Approximate values from a learned model for known or invented materials (not calculations)

Within ML-r²SCAN, monoclinic CoGaSb4Zr7(10-1) (P21/m) is found to have a surface energy of 1.19 J/m².
monoclinic ordered ZnTe0.5Se0.5 (Cm) was studied in an ML model of an optimally tuned hybrid with spin-orbit coupling, where its estimated band gap equals 2.29 eV.
rhombohedral C2CrTa (R-3m) was studied in ML-PBEsol+SOC, where its resistivity at 300 K equals 42.2 μΩ cm.
Within ML-r²SCAN, trigonal Ag3Ni (P-3m1) is found to have a formation energy of 0.15 eV per atom.
Within ML-r²SCAN, monoclinic DyFMoO4 (P21/c) is found to have a shear modulus of 41.3 GPa.
a film of NbPd3 (112) on hexagonal silicon nitride (10-10) was studied in ML-r²SCAN+rVV10 with HSE06 band edges (remark: this method failed a lab check), where its electron barrier equals 3.72 eV.
Within ML-r²SCAN, orthorhombic Au8Ga2Mg (Immm) is found to have a shear modulus of 21.0 GPa.
KLiTeBr6 (P312) was studied in ML-r²SCAN+rVV10, where its mean electron effective mass equals 1.69 electron masses.
amorphous tin-germanium-tellurium-selenium (13 at.% Sn, 17 at.% Ge, 38 at.% Te and 32 at.% Se) was studied in ML-r²SCAN+rVV10 (remark: a learned potential made the glass), where its formation energy equals -0.11 eV/atom.
Within ML-r²SCAN, triclinic Cu2Pd2SnSr3 (P-1) is found to have a formation energy of -0.48 eV per atom.
An As_Ga center in orthorhombic As2Ga2Ge (Imm2) (optimal growth conditions for forming the defect) was studied in ML-r²SCAN with HSE06 band edges (remark: further charges may be stable), where its formation energy with Fermi level in mid gap equals 1.76 eV.
Na11ZrP5 (Cm) was studied in ML-HSE06, where its estimated band gap equals 1.60 eV.